Formula & Space group & Method & Result \\
\hline
double perovskite La₂CoPtO₆ & - & ML-HSE06 hybrid DFT & ε∞ 5.36 \\
Sr₄NCl₅ & R3 & ML-r2SCAN meta-GGA & ε∞ 3.09 \\
Ba₂CuWO₆ & I4/m & ML-r2SCAN and HSE06 & ε∞ 4.51 \\
Cs₂SrCl₆ & P-4m2 & ML-r2SCAN and r2SCAN+rVV10 & ε∞ 2.86 \\
GdAgGeTe₃ & P2₁/m & ML-HSE06 hybrid DFT & ε∞ 13.0 \\
PrYAg₂Se₄ & P31m & ML-r2SCANh & ε∞ 6.89 \\
barium oxychloride (Ba₄OCl₆) & P6₃mc & ML-r2SCAN and r2SCAN+rVV10 & ε∞ 2.98 \\
ordered Cs₀.₅Li₀.₅VMoO₆ & R3 & ML-r2SCAN meta-GGA & ε_elec from r2SCAN 4.47 \\
Sr₂₄Ca₇RhO₃₂ & Pm & ML-HSE06 hybrid DFT & ε∞ 3.42 \\
thallium(I) tetrafluoroborate (TlBF₄) & Pnma & ML-HSE06 hybrid DFT & ε∞ 2.30 \\
AgCu₂AsO₄ & C2/c & ML-r2SCAN meta-GGA & ε_elec from r2SCAN 5.96 \\
KBa₂Mn₂AuF₁₂ & C2 & ML-HSE06 hybrid DFT & ε∞ 2.42 \\
AgB(SO₄)₂ & C2/m & ML-HSE06 hybrid DFT & ε∞ 2.52 \\
Bi₂OF₄ & C2/c & ML-r2SCAN meta-GGA & ε∞ 3.76 \\
K₂NiNp₃O₁₂ & P-1 & ML-HSE06 hybrid DFT & ε∞ 3.81 \\
Na₂Ge₄O₉ & P-1 & ML-r2SCAN meta-GGA & ε_elec from r2SCAN 3.03 \\